Surrogate-model predictions for known or invented materials (not first-principles results).

When a crystalline Mo3Ti gate electrode on ZrO2, interfacial oxygen 4.5 nm⁻² is calculated with ML-r²SCAN (remark: a learned potential made the glass; this method failed a lab check), the Φ_m,eff is 3.98 eV.
We ran ML-r²SCAN on a largely disordered WAl gate electrode on Al2O3 (remark: a learned potential made the glass; this method failed a lab check) and found that its Φ_m,eff is 3.84 eV.